formula  symmetry  functional  remark  result
Mg4TaV9P2O27  P1  ML-r2SCAN+U  -  pressure derivative of the band gap -5 meV/GPa
Rb3BiSe3  P213  ML-r2SCAN+rVV10  -  ΔE to next CB 0.00 eV
V-terminated V2AlC(0001) covered by Cd(0001)  -  ML-r2SCAN+rVV10  this method failed a lab check  effective work of adhesion min(W_sep, 2γ_metal) 0.93 J/m2
Ca6Bi5Sn  Cmmm  ML-DFT-r2SCAN  -  interband part of Im ε(ω) at a photon energy of 1.5 eV 11.8
YGaS3  Pnma  ML-r2SCAN+rVV10  -  Young's modulus 76 GPa
TaRu6Pd  P4/mmm  ML-DFT-r2SCAN  -  plasmonic quality factor −ε_1/ε_2 at 633 nm 0.47
Si2O3(SeO4)  Pmn21  ML-r2SCAN+rVV10 shifted to the HSE06 gap  -  ideal solar conversion efficiency of a 0.5 micron thick PV cell without phonon-assisted absorption 0.0 %
Tm2InTe  Cmcm  ML-DFT-r2SCAN  -  Young's modulus 92 GPa
ordered Ba0.75Ca0.25O  Pm-3m  ML-DFT-r2SCAN  -  hole DOS effective mass 3.80 mₑ
SrCaNiAgF12  C2/c  ML-DFT-HSE06  -  estimated minimum direct band gap 1.98 eV
Cr3Se  Pm-3n  ML-DFT-r2SCAN  -  E_coh per atom 3.20 eV/atom
Ba3LaIr  C2/m  ML-DFT-r2SCAN  -  interband part of Im ε(ω) at a photon energy of 0.5 eV 44.2